ML-r2SCAN with HSE06's shift predicts that a-Ge0.57S0.23Si0.2 (remark: a learned potential made the glass; this method failed a lab check) has an estimated Tauc band gap of 0.79 eV.

ML-r2SCAN with HSE06's shift gives amorphous Sb17Ga6In11Si66 (remark: a learned potential made the glass; this method failed a lab check) an estimated Tauc band gap of 0.80 eV.

ML-r2SCAN with HSE06's shift predicts that a-Te0.71Ta0.29 (remark: a learned potential made the glass; this method failed a lab check) has an estimated Tauc band gap of 1.26 eV.

ML-r2SCAN with HSE06's shift gives amorphous N41Sc24Hf19Si16 oxide (remark: a learned potential made the glass; this method failed a lab check) an estimated Tauc band gap of 4.53 eV.